Estimated by a model fitted to DFT

Compound & System & Method & Result \\
\hline
monoclinic ZrO2 & La on Zr's site next to interstitial Cr & estimated HSE06 & binding energy with pair and constituents neutral 3.72 eV \\
bulk 2H-WSe2 & substitutional Al on the W site and substitutional Lu on the W site side by side & surrogate HSE06 & binding energy at E_F = the valence band's top 1.11 eV \\